| crystal | symmetry | case | method | result |
|---|---|---|---|---|
| V2Fe2SnO8 | R32 | temperature: 300 | ML-r2SCAN | direction-averaged phonon thermal conductivity of the isotopically pure crystal at 300 K from the Boltzmann transport equation with r2SCAN 7.1 W/(m K) |
| Sr2BiAlO5 | P21 | at 300 K | ML-r2SCAN | monoisotopic lattice thermal conductivity 1.58 W/(m K) |
| BaAu2SiSe4 | I222 | T = 300 K | ML-r2SCAN+rVV10 | monoisotopic lattice thermal conductivity 0.99 W/(m K) |
| Bi2Te | P43212 | temperature: 300 | ML-r2SCAN | direction-averaged phonon thermal conductivity of the isotopically pure crystal at 300 K from the Boltzmann transport equation with r2SCAN 0.89 W/(m K) |
| Rb4Ta2CuAuSe8 | P-1 | temperature: 300 | ML-r2SCAN | direction-averaged phonon thermal conductivity of the isotopically pure crystal at 300 K from the Boltzmann transport equation with r2SCAN 0.301 W/(m K) |
| Ba4YbH6Br4 | P-3m1 | - | ML-r2SCAN+rVV10 | direction-averaged phonon thermal conductivity of the isotopically pure crystal at 300 K from the Boltzmann transport equation with r2SCAN 1.92 W/(m K) |
| Cd2TiO4 | P4322 | - | ML-r2SCAN | direction-averaged phonon thermal conductivity of the isotopically pure crystal at 300 K from the Boltzmann transport equation with r2SCAN 4.0 W/(m K) |
| CdGeAs2 (cadmium germanium arsenide) | I-42d | temperature: 300 | ML-r2SCAN | direction-averaged phonon thermal conductivity of the isotopically pure crystal at 300 K from the Boltzmann transport equation with r2SCAN 7.3 W/(m K) |
| Ba5As3O15Br | P63cm | T = 300 K | ML-r2SCAN | monoisotopic lattice thermal conductivity 0.78 W/(m K) |
| Mg3MnTe4 | P-3m1 | T = 300 K | ML-r2SCAN | monoisotopic lattice thermal conductivity 1.73 W/(m K) |
| CaLa2Se2Te2 | P2/m | - | ML-r2SCAN+rVV10 | direction-averaged phonon thermal conductivity of the isotopically pure crystal at 300 K from the Boltzmann transport equation with r2SCAN 3.4 W/(m K) |
| Cs2WSe2S2 | Pnma | temperature: 300 | ML-r2SCAN | direction-averaged phonon thermal conductivity of the isotopically pure crystal at 300 K from the Boltzmann transport equation with r2SCAN 0.34 W/(m K) |
| Er2Cu(SO4)2(TaO3)2 | P-1 | at 300 K | ML-r2SCAN | monoisotopic lattice thermal conductivity 2.30 W/(m K) |
| SrPbGeO5 | P-43m | T = 300 K | ML-r2SCAN+U | monoisotopic lattice thermal conductivity 2.79 W/(m K) |
| Rb5SnB4AsP6 | P-43m | T = 300 K | ML-r2SCAN+rVV10 | monoisotopic lattice thermal conductivity 0.56 W/(m K) |
| Cu4SnO4 | P42/nmc | T = 300 K | ML-r2SCAN+rVV10 | monoisotopic lattice thermal conductivity 3.4 W/(m K) |